# Predictions of a model fitted to DFT (not simulated directly)

Crystal, Space group, Case, Functional, Remark, Result
Ni2SbCu3, P-3m1, -, ML-DFT (r2SCAN), -, bulk modulus 156 GPa
Ni(111)/1L PdSe₂, -, -, ML-r2SCAN+rVV10 with HSE06 band edges, this method failed a lab check, electron barrier 1.03 eV
Zn4PdO5, P42/m, -, "ML-r2SCAN, quasi-harmonic to first order", -, mean linear thermal expansion at 300 K by r2SCAN 5.1 10⁻⁶/K
Ir8Al, I4/mmm, -, ML-DFT (PBEsol), -, phonon-limited resistivity at 300 K 21.8 μΩ cm
Au₆La₂Ba, P6/mmm, -, ML-DFT (r2SCAN), -, plasma frequency 4.11 eV
amorphous Ge41Sb33Te26, -, -, ML-r2SCAN+rVV10, a learned potential made the glass, formation energy 0.12 eV/atom
KNb₆Te₈Pt₆S₄, Pmc2₁, -, ML-PBEsol with spin–orbit coupling, -, phonon-limited resistivity at 300 K 156 μΩ cm
Mg2Si3TeO11, Fd-3m, -, ML-DFT (r2SCAN), -, estimated band gap 3.98 eV
AlHf₂Si, P2₁/m, -, ML-DFT (r2SCAN), -, plasma frequency 4.00 eV
SnSe₄, C2/c, -, ML-r2SCAN+rVV10, -, hole mass 0.74 m_e
Ag6Zn5Al, C2/m, (010) surface, ML-DFT (r2SCAN), -, work function 4.59 eV
Al₂AuPtCa, P4/nmm, -, ML-DFT (r2SCAN), -, shear modulus 24.6 GPa
GaSb(110) with a LaIr₂ overlayer, -, -, ML-DFT (r2SCAN), -, interface energy 0.16 J/m²
BeB12C2, P4/nmm, -, ML-DFT (r2SCAN), -, formation energy -0.06 eV/atom
InCo₂Sc₆(001), Immm, -, ML-RPBE, -, adsorption energy of CH3 by RPBE -0.08 eV
Pd₂Sn₃Ga₃Ba₄, R3m, -, ML-hybrid DFT (HSE06), -, estimated band gap 0.00 eV
Zn₃Mg₈BaTe₁₂, P1, -, ML-DD-r2SCANH with spin-orbit coupling, -, estimated band gap 3.08 eV
ZnNi₄Nb, F-43m, -, ML-DFT (r2SCAN), -, plasma frequency 3.14 eV
gallium(III) iodate(11-20), R3m, from the bulk band edges, ML-hybrid DFT (HSE06), -, ionization energy 8.85 eV
titanium zirconium lanthanum oxide glass (Ti₀.₅₃Zr₀.₄₂La₀.₀₅O₁.₉₇₅), -, -, ML-r2SCAN+rVV10, a learned potential made the glass, Young's modulus 128 GPa
ringwoodite (dimagnesium silicate), -, Al-on-Si substitution, ML-r2SCAN with HSE06 band edges, further charges may be stable, transition level above valence band (0/-1) 1.87 eV
TiMn₃MgO₈, Cm, -, ML-r2SCAN+U, -, formation energy -2.41 eV/atom
BL CuC₂Se₂O₆F₆, -, -, ML-r2SCAN+rVV10, this method failed a lab check, work of separation 0.202 J/m²
Ca₅Si₂As, I4/mcm, -, ML-DFT (r2SCAN), -, shear modulus 35.0 GPa
Sr13Ca3Tc7F14, I41/a, (101) surface, ML-r2SCAN+rVV10, -, work function 2.33 eV
amorphous Ge69Sr25Y6 oxynitride with 33% N, -, -, ML-DFT (r2SCAN), a learned potential made the glass, formation energy -1.89 eV/atom
monolayer BiOI on PdTe2, -, -, ML-r2SCAN+rVV10, -, unrelaxed work of separation 0.23 J/m²
BeGeO₃(121), Pnma, -, ML-DFT (r2SCAN), -, surface energy 1.10 J/m2
"interface of AlₓGa₁₋ₓAs (x = 0.125) with Al₀.₃₇₅Ga₀.₆₂₅As₀.₃₇₅P₀.₆₂₅, pseudomorphic on GaAs(110)", -, -, ML-HSE06 with spin–orbit coupling, this method failed a lab check, hole barrier from the first layer into the second 0.34 eV
Ir(001)/NbO(110) (niobium monoxide structure) stack, -, -, ML-r2SCAN+rVV10, this method failed a lab check, work of separation 4.51 J/m²
Ga₆CuNi₅, Cmmm, -, ML-DFT (r2SCAN), -, plasma frequency 6.50 eV
zirconium aluminum silicon oxide glass (Zr₀.₈₉Al₀.₀₆Si₀.₀₅O₁.₉₇), -, -, ML-DFT (r2SCAN), a learned potential made the glass, static dielectric constant 22.0